Estimated by a model fitted to DFT

Crystal, System, Functional, Remark, Result
4H-silicon carbide, Mg-B pair (Mg_Si–B_Si), surrogate HSE06, shallow levels aren't counted, (0/+) defect level below the bottom of the conduction band 3.01 eV
silicon (Si), Lu-Bi pair (Lu_Si–Bi_Si), surrogate HSE06, shallow levels aren't counted, (0/+) defect level above the top of the valence band 0.24 eV